ML estimates:

When hexagonal BrHHgO (space group No. 186) is calculated with ML-r²SCAN and r²SCAN+rVV10, the static dielectric constant is 10.8.
When monoclinic AlCdO$_{10}$U$_3$ (space group No. 11) is calculated with ML-DFT-r2SCAN, the static dielectric constant is 20.9.
We ran ML-DFT-r2SCAN on cubic ordered Mg$_{0.75}$Hg$_{0.25}$Te (space group No. 215) and found that its static dielectric constant is 10.0.
We ran ML-DFT-r2SCAN on tetragonal Ba$_3$La$_2$O$_6$ (space group No. 139) and found that its static dielectric constant is 40.3.
When trigonal H$_2$Mg$_4$O$_5$ (space group No. 164) is calculated with ML-DFT-r2SCAN, the static dielectric constant is 8.9.
When rhombohedral Ba$_2$Hf$_7$S$_{16}$ (space group No. 148) is calculated with ML-DFT-r2SCAN, the static dielectric constant is 22.5.
We ran ML-DFT-r2SCAN on orthorhombic MoNa$_4$Se$_5$ (space group No. 21) and found that its static dielectric constant is 10.3.
When Cd3In2O6 (space group R3m) is calculated with ML-DFT-r2SCAN, the static dielectric constant is 14.0.
We ran ML-r²SCAN+U, with HSE06's ε∞ on monoclinic MoO$_9$P$_2$V (space group No. 9) and found that its static dielectric constant is 10.1.
When Rb2Sr(TeO3)2 (space group R-3m) is calculated with ML-DFT-r2SCAN, the static dielectric constant is 8.2.
When tetragonal K$_2$O$_{12}$W$_3$Zr (space group No. 111) is calculated with ML-DFT-r2SCAN, the static dielectric constant is 26.7.
We ran ML-r²SCAN+rVV10 and HSE06 on monoclinic GeO$_4$Ru (space group No. 14) and found that its static dielectric constant is 18.2.
We ran ML-DFT-r2SCAN on K3MoO3(AsO4) (space group C2/m) and found that its static dielectric constant is 8.2.
When orthorhombic BeO$_4$Zn$_3$ (space group No. 31) is calculated with ML-DFT-r2SCAN, the static dielectric constant is 8.6.
When orthorhombic CaCu$_2$O$_4$Sr (space group No. 38) is calculated with ML-r²SCAN and HSE06, the static dielectric constant is 12.1.
We ran ML-r²SCAN and r²SCAN+rVV10 on tetragonal Ag$_3$HfSe$_8$Y$_3$ (space group No. 121) and found that its static dielectric constant is 15.8.
We ran ML-r²SCAN and r²SCAN+rVV10 on TlGe2AuS6 (space group P-31m) and found that its static dielectric constant is 13.8.
We ran ML-DFT-r2SCAN on monoclinic AsN$_2$Y (space group No. 15) and found that its static dielectric constant is 14.5.
We ran ML-r²SCAN+U and HSE06 on monoclinic AsMg$_2$O$_6$Ta (space group No. 6) and found that its static dielectric constant is 12.6.
When orthorhombic Ag$_2$GeMgS$_4$ (space group No. 33) is calculated with ML-DFT-r2SCAN, the static dielectric constant is 8.0.
We ran ML-r²SCAN and HSE06 on RbBiClF3 (space group C2/m) and found that its static dielectric constant is 12.6.
We ran ML-r²SCAN+U, with HSE06's ε∞ on Gd2CoTe2O8 (space group C2/c) and found that its static dielectric constant is 14.9.
When monoclinic O$_4$RuSb (space group No. 14) is calculated with ML-r²SCAN+U, with PBEsol+U's ε∞, the static dielectric constant is 17.6.
When MgSc2S4 (space group Fd-3m) is calculated with ML-DFT-r2SCAN, the static dielectric constant is 13.5.
When rhombohedral C$_2$FeO$_6$Sr (space group No. 167) is calculated with ML-r²SCAN+U, with HSE06's ε∞, the static dielectric constant is 9.5.
We ran ML-r²SCAN, with HSE06's ε∞ on orthorhombic AlLuO$_3$ (space group No. 62) and found that its static dielectric constant is 15.8.
We ran ML-r²SCAN+U on monoclinic Bi$_3$LuO$_6$ (space group No. 8) and found that its static dielectric constant is 38.0.
When NiF2 (space group Pa-3) is calculated with ML-DFT-r2SCAN, the static dielectric constant is 5.98.
When triclinic F$_4$InO$_4$Sc$_3$ (space group No. 2) is calculated with ML-r²SCAN and HSE06, the static dielectric constant is 13.6.
When Fe7Ga(PO4)8 (space group P1) is calculated with ML-PBEsol+U, the static dielectric constant is 5.33.
We ran ML-DFT-r2SCAN on tetragonal Ba$_3$Lu$_2$O$_5$Te (space group No. 123) and found that its static dielectric constant is 23.1.
When B5O3N3 (space group Pmmn) is calculated with ML-r²SCAN0, the static dielectric constant is 4.47.